Sr(001) on CaTiO3(001) (orthorhombic perovskite structure) by ML-r2SCAN+rVV10 (remark: this method failed a lab check) → W_sep 1.33 J/m^2
Fd-3m LaRu2(110) on Pnma LaRhO3(100) by ML-r2SCAN+rVV10 (remark: this method failed a lab check) → W_sep 3.65 J/m^2
BiPt2Zr5(105) surface (#140) by ML-DFT (r2SCAN) → surface energy σ 1.50 J/m^2
CuAl4As3Te2 (I-4m2) by ML-r2SCAN+rVV10, without spin-orbit coupling, over all directions → CBM effective mass 0.44 m0
P63/mcm Ti5Si3(0001) on I4/mcm Ta2Ni(101) by ML-r2SCAN+rVV10 (remark: this method failed a lab check) → W_sep 5.12 J/m^2
TlLiNaRbF6 (#4) by ML-hybrid DFT (HSE06) → estimated bandgap energy 5.39 eV
ZnLa2S4 (#11), evaluated at temperature T = 300 K by ML-DFT (r2SCAN) → monoisotopic lattice thermal conductivity 1.59 W/m·K
monolayer HfS2 on an IrO2(110) electrode by ML-r2SCAN+rVV10 → unrelaxed separation energy per unit area 0.35 J/m^2
RhAgSrF6 (#149) by ML-DFT (r2SCAN) → CBM effective mass 7.0 m0
BiCa2SbO6 (#146) by ML-DFT (r2SCAN) → electronic dielectric constant 4.41
NiSb2(010) deposited on MgTe(10-10), fit 3 by ML-r2SCAN+rVV10 with HSE06 band edges (remark: this method failed a lab check) → n-SBH 1.87 eV
amorphous Al46Ti39Hf15 oxide by ML-r2SCAN+rVV10 (remark: a learned potential made the glass) → volumetric mass density 4.66 g/cm^3
Al0.125Ga0.875As0.75P0.25/In0.8125Ga0.1875P on In0.375Al0.625As(001) by ML-HSE06+SOC (remark: this method failed a lab check) → valence-band offset (Al0.125Ga0.875As0.75P0.25 minus In0.8125Ga0.1875P) 0.43 eV
Ir(001) on IrO2(110) (rutile structure) by ML-r2SCAN+rVV10 (remark: this method failed a lab check) → W_sep 2.89 J/m^2
S24H28B2Nb4Co (#2) by ML-r2SCAN+rVV10 → CBM effective mass 15.1 m0
InSb(110)/YNbO4(010) by ML-r2SCAN+rVV10 with HSE06 band edges → valence-band offset (InSb minus YNbO4) 3.83 eV
LiF(100)/Y6WO12(10-11), fit 2 by ML-r2SCAN+rVV10 with HSE06 band edges → valence-band offset (LiF minus Y6WO12) -3.01 eV
Pd4Se(001) deposited on HfS2(0001) by ML-r2SCAN+rVV10 with HSE06 band edges (remark: this method failed a lab check) → n-SBH 0.36 eV
fresnoite (TiBa2Si2O8), H_i defect by ML-hybrid DFT (HSE06) (remark: further charges may be stable) → trap level Et − Ev (0/+) 4.06 eV
Zn15Ca16KTe31Cl (#8) by ML-HSEsol → formation energy -1.22 eV per atom
a-Fe–As–P (50 at.% Fe, 19 at.% As and 31 at.% P) by ML-DFT (r2SCAN) (remark: a learned potential made the glass) → volumetric mass density 6.07 g/cm^3
Al2Ag2YB (#123) by ML-DFT (r2SCAN) → resistivity ρ at 300 K 19.1 micro-ohm cm
β-Al0.75Ga1.25O3/β-Al1.5In0.5O3 heterojunction, pseudomorphic on β-In0.25Ga1.75O3(−201) by an ML model of a dielectric-dependent hybrid+SOC (remark: this method failed a lab check) → conduction-band offset (β-Al1.5In0.5O3 minus β-Al0.75Ga1.25O3) 0.50 eV
Co–Fe–B metallic glass (40 at.% Co, 36 at.% Fe and 24 at.% B) by ML-DFT (r2SCAN) (remark: a learned potential made the glass; the modulus is about 15% above a fully relaxed glass's) → E-modulus 189 GPa
GaKH2 (#62) by ML-DFT (r2SCAN) → static k value 8.5
a-SiO2/a-HfO2 interface with Ho–P oxide interlayer (cation ratio 75:25) by ML-DFT (r2SCAN) (remark: a learned potential made the glass; this method failed a lab check; the HfO2 is largely crystalline) → ΔVt -0.316 V
Np2CI3 (#12) by ML-DFT (r2SCAN) → bulk modulus B 18.6 GPa
Al2Sc5Sb (#140) by ML-DFT (r2SCAN) → estimated bandgap energy 0.00 eV
amorphous Ho0.8Mg0.2O1.4 on AlGaAs2 by ML-r2SCAN with hybrid band edges (remark: a learned potential made the glass; this method failed a lab check; 4f levels left out) → conduction-band offset (Ho0.8Mg0.2O1.4 minus AlGaAs2) 1.07 eV
MnPt5Zn4 (P4/mmm) by ML-DFT (PBEsol) → modulus of rigidity 80 GPa
C10H10OS (#2), V_O⁰ defect, O-rich chemical potentials by ML-DFT (r2SCAN) → defect formation enthalpy ΔHf 2.83 eV
MnPdTe3 (Pm) by ML-DFT (r2SCAN) → modulus of rigidity 15.3 GPa